Calculated results with some random noise added

{"formula": "ferroelectric orthorhombic HfO2", "case": "missing O atom", "xc": "approximate HSE06", "transition level above valence band (+1/0) [eV]": 3.82}
{"formula": "4H-SiC", "case": "beryllium replacing a silicon atom", "xc": "approximate HSE06", "0/-1 ionization level above the VBM [eV]": 0.52}
{"formula": "wurtzite AlN", "case": "B on Al's site next to Be on Al's site", "xc": "approximate HSE06", "remark": "the host may rearrange around B_Al–Be_Al(+1)", "binding energy for B_Al(+1) + Be_Al(0) → B_Al–Be_Al(+1) [eV]": -0.03}
{"formula": "Al2O3", "case": "Ge_Al-V_Al pair in the -2 charge state, θ-phase", "xc": "approximate r2SCAN", "hopping barrier for long-range diffusion (along [0 1 0]) [eV]": 3.62}
{"formula": "wurtzite GaN", "case": "C substituting for Ga paired with Li at a Ga site", "xc": "approximate HSE06", "binding energy (positive if they attract) (between neutral defects) [eV]": 4.09}
{"formula": "diamond cubic Si", "sg": "Fd-3m", "case": "extra Cu atom between lattice sites immediately neighbouring one Ga atom in place of a host Si atom", "xc": "approximate HSE06", "binding energy (positive if they attract) (Ga_Si(-1) + Cu_i(+1) → Ga_Si–Cu_i(0)) [eV]": 0.6}
{"formula": "monoclinic ZrO2", "case": "Pd on interstitial sites, q = 0", "xc": "approximate HSE06", "migration barrier (within the (1 0 0) plane) [eV]": 1.9}